ML estimates for materials that may not exist (not calculations):

Crystal & Space group & Functional & Result \\
\hline
Pnma GeSe(100) on I4/mmm Cs2HgO2(001) & - & ML-r²SCAN+rVV10 with HSE06 band edges & valence band offset E$_{v}$(GeSe) − E$_{v}$(Cs$_{2}$HgO$_{2}$) -0.42 eV \\
Ba5Ge2As6P4 & C2221 & ML-r²SCAN+rVV10 & mean linear CTE at 300 K 13.7 ppm/°C \\